Surrogate-model predictions for materials that may not exist:

[ML-r2SCAN] PdCoO2 on GaP(001): areal energy density of the interface = -1.68 J/m²
[ML-r2SCAN] Mg/AlGaSb2(110) interface: areal energy density of the interface = 0.07 J/m²
[ML-r2SCAN] PdCoO2/β-Ga2O3(100) interface: areal energy density of the interface = 0.35 J/m²
[ML-r2SCAN] Mo/6H-SiC(0001) interface: areal energy density of the interface = 1.85 J/m²
[ML-r2SCAN] NbCrN/CdTe(001) interface: areal energy density of the interface = 0.32 J/m²
[ML-r2SCAN] Zn/α-Ga2O3(11-20) interface: areal energy density of the interface = 0.48 J/m²
[ML-r2SCAN] HfGe2/In2AsP(001) interface: areal energy density of the interface = -0.02 J/m²
[ML-r2SCAN] Ag3Sb on α-Ga2O3(0001): areal energy density of the interface = 1.17 J/m²
[ML-r2SCAN] NbIr on 3C-SiC(001): areal energy density of the interface = 1.65 J/m²
[ML-r2SCAN] Ti4P3 on α-Ga2O3(0001): areal energy density of the interface = -2.29 J/m²
[ML-r2SCAN] RhIn on AlGaAs2(110): areal energy density of the interface = 0.77 J/m²
[ML-r2SCAN] PtGa2 on AlGaAs2(001): areal energy density of the interface = 0.91 J/m²
[ML-r2SCAN] NbGe2/CdZnTe2(001) interface: areal energy density of the interface = 1.16 J/m²
[ML-r2SCAN] SrVO3/AlGaN2(000-1) interface: areal energy density of the interface = -1.03 J/m²
[ML-r2SCAN] ZrAl3 on AlN(0001): areal energy density of the interface = 1.99 J/m²
[ML-r2SCAN] Ni3Sb/AlGaN2(000-1) interface: areal energy density of the interface = 1.89 J/m²
[ML-r2SCAN] VGe2/AlGaSb2(001) interface: areal energy density of the interface = 1.12 J/m²
[ML-r2SCAN] PdCu3/GaSb(110) interface: areal energy density of the interface = 0.42 J/m²
[ML-r2SCAN] Pd5In3/GaP(001) interface: areal energy density of the interface = 0.89 J/m²
[ML-r2SCAN] Lu3Si5/F-terminated diamond(001) interface: areal energy density of the interface = -2.93 J/m²
[ML-r2SCAN] Hf3Si2/GaAs(001) interface: areal energy density of the interface = 0.52 J/m²
[ML-r2SCAN] HfSi on AlAs(001): areal energy density of the interface = 1.14 J/m²
[ML-r2SCAN] Rh2Ge/CdZnTe2(001) interface: areal energy density of the interface = 0.95 J/m²
[ML-r2SCAN] TiSi/3C-SiC(110) interface: areal energy density of the interface = 2.48 J/m²